Machine-learning estimates, not calculations

At the ML-r²SCAN+rVV10 level, Pm3̄m Sr₃SnO(100) on a P3̄m1 Sb₂Te(0001) substrate shows a work of interfacial separation of 1.21 J m⁻².
According to ML-r²SCAN+rVV10, F4̄3m InP(111)B on a R3̄c Fe₂O₃(0001) substrate has a work of interfacial separation of 1.47 J m⁻².
At the ML-r²SCAN+rVV10 level, Cmcm NbB(111) on an I4₁/a BaAu₂O₄(112) substrate (remark: this method failed a lab check: work of separation) shows a work of interfacial separation of 4.21 J m⁻².
According to ML-r²SCAN+rVV10, Pm3̄m LiTl(110) on an Ibam V₆Si₅(110) substrate has a work of interfacial separation of 1.83 J m⁻².
At the ML-r²SCAN+rVV10 level, Immm K₂PtS₂(011) on a 4H SiC(101̄0) substrate shows a work of interfacial separation of 0.79 J m⁻².
At the ML-r²SCAN+rVV10 level, LaInO₃(001) covered by Pb(111) (remark: this method failed a lab check: a work of adhesion's change between two substrates) shows a work of separation (WoS) of 0.73 J m⁻².
According to ML-r²SCAN+rVV10, R3̄m RbLaSe₂(0001) on a P2₁/m In₆S₇(001) substrate has a work of interfacial separation of 0.24 J m⁻².
According to ML-r²SCAN+rVV10, Fm-3m LaSb(100) on F-43m NdPdBi(110) (remark: this method failed a lab check: work of separation) has a work of interfacial separation of 1.26 J m⁻².
At the ML-r²SCAN+rVV10 level, Pm3̄m ThRh₃(111) on a Pn3̄m Cu₂O(111) substrate (remark: this method failed a lab check: work of separation) shows a work of interfacial separation of 2.76 J m⁻².
According to ML-r²SCAN+rVV10, P6₃/mcm Zr₅Si₃(101̄0) on a Fm3̄m TaC(100) substrate has a work of interfacial separation of 3.18 J m⁻².
At the ML-r²SCAN+rVV10 level, Pmmn Ag₃Sn(100) on an I4/m Ba₂CaWO₆(101) substrate (remark: this method failed a lab check: work of separation) shows a work of interfacial separation of 0.85 J m⁻².
At the ML-r²SCAN+rVV10 level, Pm3̄m ZrIr₃(110) on a Pm3̄n Mo₃Si(110) substrate shows a work of interfacial separation of 6.3 J m⁻².
At the ML-r²SCAN+rVV10 level, Fm3̄m ZrO₂(110) on an I4̄2m NiSi₃P₄(102) substrate shows a work of interfacial separation of 1.79 J m⁻².
According to ML-r²SCAN+rVV10, Im-3m K(110) on Fd-3m PrPt2(110) has a work of interfacial separation of 1.17 J m⁻².
According to ML-r²SCAN+rVV10, P6₃mc Ru₇B₃(0001) on a Fm3̄m Yb(111) substrate has a work of interfacial separation of 3.71 J m⁻².
At the ML-r²SCAN+rVV10 level, Fm-3m Au(100) on Pbcn Rh2S3(001) (remark: this method failed a lab check: work of separation) shows a work of interfacial separation of 1.79 J m⁻².
According to ML-r²SCAN+rVV10, I4/mmm NbPd₃(001) on a P4/mmm CoPt(101) substrate has a work of interfacial separation of 4.73 J m⁻².
At the ML-r²SCAN+rVV10 level, P2/c YTaO₄(001) on a Fm3̄m Cs₂PbCl₆(100) substrate shows a work of interfacial separation of 0.37 J m⁻².
At the ML-r²SCAN+rVV10 level, Fd3̄m ScNi₂(100) on a R3̄c Ga₂O₃(101̄1) substrate (remark: this method failed a lab check: work of separation) shows a work of interfacial separation of 4.06 J m⁻².
At the ML-r²SCAN+rVV10 level, Pm3̄m AuZn(110) on a Pm3̄m PaIr₃(100) substrate shows a work of interfacial separation of 3.59 J m⁻².
At the ML-r²SCAN+rVV10 level, R3̄m KErTe₂(101̄1) on a F4̄3m VFeSb(110) substrate shows a work of interfacial separation of 0.87 J m⁻².
At the ML-r²SCAN+rVV10 level, Cmcm Pd₃Te₂(021) on a C2/m Gd₃BiO₃(201̄) substrate (remark: this method failed a lab check: work of separation) shows a work of interfacial separation of 2.49 J m⁻².
According to ML-r²SCAN+rVV10, P4/mbm Nb₃B₂(110) on a Pm3̄m HoHg(111) substrate has a work of interfacial separation of 3.36 J m⁻².
At the ML-r²SCAN+rVV10 level, I4/mmm ZrAl3(101) on P-3m1 Ti2O(01-11) shows a work of interfacial separation of 2.64 J m⁻².